Estimated by a model fitted to DFT

estimated r2SCAN+rVV10 run on Sr₂TiO₄(001) (I4/mmm)/NdS₂(010) (P2₁/c) finished: work per unit area to separate the interface into two free surfaces = 0.87 J/m^2
estimated r2SCAN+rVV10 run on P-6m2 ZrTe(11-20) on P-3m1 PtSe2(0001) finished: work per unit area to separate the interface into two free surfaces = 1.09 J/m^2
estimated r2SCAN+rVV10 run on I4/mcm Cr5B3(101) on Pm-3m BaMoO3(110) finished: work per unit area to separate the interface into two free surfaces = 2.97 J/m^2
estimated r2SCAN+rVV10 run on In(101) (I4/mmm)/LaCuOSe(100) (P4/nmm) (remark: this method failed a lab check: work of separation) finished: work per unit area to separate the interface into two free surfaces = 0.73 J/m^2
estimated r2SCAN+rVV10 run on CaTe(100) (Fm-3m)/BaTe(100) (Fm-3m) finished: work per unit area to separate the interface into two free surfaces = 0.31 J/m^2
estimated r2SCAN+rVV10 run on Ni₃Se₂(11-20) (R32)/CrB₄(001) (Pnnm) finished: work per unit area to separate the interface into two free surfaces = 3.55 J/m^2
estimated r2SCAN+rVV10 run on CaCN₂(11-20) (R-3m)/ThNiSn(110) (F-43m) finished: work per unit area to separate the interface into two free surfaces = 1.42 J/m^2
estimated r2SCAN+rVV10 run on Hf₅Si₃(0001) (P6₃/mcm)/GaGeTe(0001) (R-3m) (remark: this method failed a lab check: work of separation) finished: work per unit area to separate the interface into two free surfaces = 1.81 J/m^2
estimated r2SCAN+rVV10 run on I4/mmm NbPd3(001) on Fm-3m NdTe(100) finished: work per unit area to separate the interface into two free surfaces = 2.34 J/m^2
estimated r2SCAN+rVV10 run on NbRuSb(110) (F-43m)/IrF₃(10-14) (R-3c) finished: work per unit area to separate the interface into two free surfaces = 3.19 J/m^2
estimated r2SCAN+rVV10 run on Fd-3m Ge(111) on Fm-3m KI(100) finished: work per unit area to separate the interface into two free surfaces = 0.35 J/m^2
estimated r2SCAN+rVV10 run on Sr₂GeSe₄(010) (Ama2)/K₂S₃(100) (Cmc2₁) finished: work per unit area to separate the interface into two free surfaces = 0.76 J/m^2
estimated r2SCAN+rVV10 run on Pm-3m Ti3InN(110) on Ia-3 La2O3(110) (remark: this method failed a lab check: work of separation) finished: work per unit area to separate the interface into two free surfaces = 2.63 J/m^2
estimated r2SCAN+rVV10 run on WP₂(010) (Cmc2₁)/SnSe₂(0001) (P-3m1) (remark: this method failed a lab check: work of separation) finished: work per unit area to separate the interface into two free surfaces = 0.25 J/m^2
estimated r2SCAN+rVV10 run on R-3c Fe2O3(01-12) on R-3 MgPdF6(01-12) finished: work per unit area to separate the interface into two free surfaces = 0.88 J/m^2
estimated r2SCAN+rVV10 run on FeSi(110) (P2₁3)/Th₃P₄(110) (I-43d) finished: work per unit area to separate the interface into two free surfaces = 2.83 J/m^2